Estimated by a model fitted to DFT

At the estimated HSE level, a defect pair of vanadium in an interstitial position and arsenic incorporated on the silicon sublattice in alpha-quartz SiO2 in #154 shows a pair binding energy for neutral pair from neutral constituents (isolated defects minus complex) of 3.76 eV.